compound  symmetry  theory  optical reflectivity R at 633 nm [%]
Sc₂InSbPd₄  P4/mmm, tetragonal  ML-r2SCAN meta-GGA  50.3
Pd₂Zn₃Au  P6/mmm, hexagonal  ML-r2SCAN meta-GGA  75.5
Be₂As  P6̄2m, hexagonal  ML-r2SCAN meta-GGA  39.2
YMg₂Au₃  I4mm, tetragonal  ML-r2SCAN meta-GGA  71.7
MgIrBiCu  Pmmm, orthorhombic  ML-r2SCAN meta-GGA  55.4
Sc₆As₃Te₂Se  C2/m, monoclinic  ML-r2SCAN meta-GGA  30.3
MgNiZn₆  R3̄m, rhombohedral  ML-r2SCAN meta-GGA  65.4
ScV2W  Fm-3m  ML-r2SCAN meta-GGA  55.2
Y₂Sc₂SnBi  I4mm, tetragonal  ML-r2SCAN meta-GGA  43.5
Pt₈Mg₂Ga  C2/m, monoclinic  ML-r2SCAN meta-GGA  63.7
La₂MgCu₃  P3̄m1, trigonal  ML-r2SCAN meta-GGA  58.5
La₆GaZn₂  Fm3̄m, cubic  ML-r2SCAN meta-GGA  66.7
Y4Rh2ZnGa  R-3m  ML-r2SCAN meta-GGA  37.5
Sr₂Au₄Bi₃As  P4̄m2, tetragonal  ML-r2SCAN+rVV10  51.1
Y₃Ga₃Cu₂  Cmcm, orthorhombic  ML-r2SCAN meta-GGA  54.2
Ca2NiSnN  P4/mmm  ML-r2SCAN meta-GGA  55.8
ZnSbAs  Imm2  ML-r2SCAN+rVV10  47.4
SbTeSe₃  P1̄, triclinic  ML-r2SCAN meta-GGA  43.9
ScPbN₂C  P4/mmm, tetragonal  ML-r2SCAN meta-GGA  31.5
Mg₁₁Al₈In₂Au₂  P4/m, tetragonal  ML-r2SCAN meta-GGA  79.9
Y2Pt2In  P4/mbm  ML-r2SCAN meta-GGA  52.8
TiNiBN  P3, trigonal  ML-r2SCAN meta-GGA  50.7
ZrFe₁₂Bi₃  P4/mmm, tetragonal  ML-r2SCAN meta-GGA  58.0
Mg₈Fe₃Ge₈Ir₉  C2/m, monoclinic  ML-r2SCAN meta-GGA  49.8
Fe₈CoSb₈Pt₃  Cmc2₁, orthorhombic  ML-r2SCAN meta-GGA  54.5
CaPd₃S₄  Pm3̄n, cubic  ML-r2SCAN meta-GGA  44.2
RhCo₂AgIn₄  R3̄m, rhombohedral  ML-r2SCAN meta-GGA  52.1
Li₅AuIn₂  Immm, orthorhombic  ML-r2SCAN meta-GGA  72.4
La₄Ni₅Cu₂  P2/m, monoclinic  ML-r2SCAN meta-GGA  55.4
Ba₂Pd₃AgP₄  P4̄m2, tetragonal  ML-r2SCAN+rVV10  52.5
Sc₆N₃Ge₂Se  C2/m, monoclinic  ML-r2SCAN meta-GGA  46.6
TiNbMoZn  F-43m  ML-r2SCAN meta-GGA  58.8